Neither calculated nor measured, every value below is a machine-learned model's estimate of what the named method would find. Some random noise has been added.

Method: surrogate r2SCAN+rVV10; property: work of separation after relaxation; structure: Bi (0001) bonded to Ta-terminated Ta2AlC (0001) (211 MAX type) with a sheet density of 9.8e14 Cr atoms per cm² in between (remark: this method has passed no lab check, and failed one on pairs that react); value: 2.5 J/m².
For Cu (111)/N-terminated TaN (0001) (tungsten carbide structure) with S impurities at 1.9e14 cm⁻² between film and substrate (remark: not checked against measurements), we find the surrogate r2SCAN relaxed interfacial work of separation to be about 1.0 J/m².
This section concerns Cd (0001)/B-terminated AlB2 (0001) (aluminium diboride type) with 9.2 atoms/nm² of S between film and substrate (remark: this method has passed no lab check, and failed one on pairs that react), whose relaxed work of separation (impurity left on the energetically preferred surface) in surrogate r2SCAN+rVV10 is 0.63 J/m².
The predicted film-substrate work of separation (including relaxation, with the impurity remaining on the surface where it is more stable) for a layer of Au (111) on a substrate of TaSi2 (11-21) (C40 type) with Cr at 10.4 atoms per nm² sandwiched between them (remark: this method has passed no lab check, and failed one on pairs that react), using surrogate r2SCAN+rVV10, is 3.3 J/m².
